AlGaAs (Al content 75%)–InAs heterointerface on a (001) In₀.₆₈₇₅Ga₀.₃₁₂₅P substrate; ML-HSE06 + spin-orbit coupling (remark: this method failed a lab check); valence band offset Ev(first layer) − Ev(second layer): -0.61 eV
monolayer α-In2Se3 (tetrahedral In down) on Sc(0001); ML-r2SCAN+rVV10; unrelaxed work of separation W_sep: 6.23 J/m²
Na₃Pt₇P₂ in R3̄m; ML-DFT-r2SCAN; ρ(300 K): 33.4 μΩ·cm
BiScS₃–LaScO₃ heterointerface on a (001) Sr₀.₅Pb₀.₅Sn₀.₇₅Ti₀.₂₅O₃ substrate; an ML model of a dielectric-dependent hybrid + spin-orbit coupling (remark: this method failed a lab check); conduction band offset Ec(second layer) − Ec(first layer): 2.21 eV
Sc₃In/BP(110) Schottky contact; ML-r2SCAN with HSE06 band edges (remark: this method failed a lab check); electron injection barrier: 1.23 eV
AgAl₈Ga₂ in C2/m; ML-DFT-r2SCAN; predicted E_gap: 0.00 eV
TlPO₂F₂ in Cmcm; ML-r2SCAN+rVV10; CBM effective mass: 0.70 m_0
Pm3̄m ZrIr₃(111) on Pna2₁ ZnSiN₂(010); ML-r2SCAN+rVV10 with HSE06 band edges (remark: this method failed a lab check); electron injection barrier: 2.51 eV